Machine-learning estimates, not calculations

{"compound": "film of Pt5Se4(001) on BaS(100)", "method": "ML-r2SCAN+rVV10", "remark": "this method failed a lab check: work of separation", "ideal work of separation (W_sep) [J/m^2]": 0.82}